Surrogate-model predictions for possibly hypothetical materials.

[ML-r2SCAN+rVV10] Ba₂MgSiSe₄ in I4̄2m, No. 121, at a temperature of 300 K: median mean free path of heat carriers = 13 nm
[ML-r²SCAN] samarium manganese aluminum telluride (Sm₃MnAlTe₇) in P6₃, No. 173, at a temperature of 300 K: median mean free path of heat carriers = 29 nm
[ML-r²SCAN] SrBaGa4O8 in Imm2, at 300 K: median mean free path of heat carriers = 13 nm
[ML-r²SCAN] hafnium titanium tin oxide (Hf₂TiSn₄O₁₀) in Cmcm, No. 63, at a temperature of 300 K: median mean free path of heat carriers = 24 nm
[ML-r²SCAN] KHSO₃ in P1̄, No. 2, at a temperature of 300 K: median mean free path of heat carriers = 6 nm
[ML-r2SCAN+rVV10] BaY₂Si₂S₈ in Cc, No. 9, at a temperature of 300 K: median mean free path of heat carriers = 10 nm
[ML-r²SCAN] Gd2ScAuO7 in Pm, at 300 K: median mean free path of heat carriers = 45 nm
[ML-r2SCAN+rVV10] BaLa2Se4 in I-42d, at 300 K: median mean free path of heat carriers = 15 nm
[ML-r²SCAN] SrAlCF in P4/nmm, No. 129, at a temperature of 300 K: median mean free path of heat carriers = 21 nm
[ML-r2SCAN+rVV10] cesium praseodymium iodide (Cs₂PrI₅) in Pnma, No. 62, at a temperature of 300 K: median mean free path of heat carriers = 9 nm
[ML-r²SCAN] YGe₃N₅ in Pc, No. 7, at a temperature of 300 K: median mean free path of heat carriers = 21 nm
[ML-r2SCAN+rVV10] CsHICl in Pm, No. 6, at a temperature of 300 K: median mean free path of heat carriers = 6 nm
[ML-r²SCAN] Am₂Co(SO₄)₂(TeO₃)₂ in Pm, No. 6, at a temperature of 300 K: median mean free path of heat carriers = 14 nm
[ML-r2SCAN+rVV10] SmOBr in P4/nmm, No. 129, at a temperature of 300 K: median mean free path of heat carriers = 16 nm
[ML-r2SCAN+U] magnesium tantalum oxide (MgTa₂O₆) in C2/c, No. 15, at a temperature of 300 K: median mean free path of heat carriers = 42 nm
[ML-r²SCAN] rubidium ytterbium sulfide (RbYbS₂) in R3̄m, No. 166, at a temperature of 300 K: median mean free path of heat carriers = 30 nm